ML-r2SCAN+rVV10 predicts that BeInAsS (space group #160) has a κL (avg., isotopically pure, 300 K, r2SCAN-BTE) of 12.6 W/m-K. ML-DFT (r2SCAN) predicts that KSrCr2Ge4O12 (11-23) (space group #166) has a specific surface energy of 1.05 J/m². ML-DFT (r2SCAN) gives Sr3Mg4Ge4 (space group Immm) an E_form of -0.58 eV per atom. ML-r2SCAN+rVV10 with HSE06 band edges gives WN(10-10) [P-6m2] on a Ba3In2O6(001) [I4/mmm] substrate (remark: this method failed a lab check) a Schottky barrier Φn of -0.43 eV. ML-r2SCANh predicts that BiInTeO6 (space group C2) has a predicted energy gap of 3.39 eV. ML-r2SCAN+rVV10 gives a Pt3Sn(111)/Pd2Si(10−11) stack (remark: this method failed a lab check) a work of separation (WoS) of 2.76 J/m². ML-r2SCAN+U predicts that Nb2BiSb3O10 (space group #3) has an optical dielectric constant of 5.90. ML-r2SCAN+rVV10 gives PrTeF (space group #129) (at 300 K) a lattice thermal conductivity without isotope scattering of 4.6 W/m-K.